Estimated by a model fitted to DFT

Compound & Case & Method & Migration barrier [eV] \\
\hline
3C-SiC & vacancy-assisted diffusion of substitutional nitrogen on silicon sites, charge state -1 & ML-HSE06 & 6.17 \\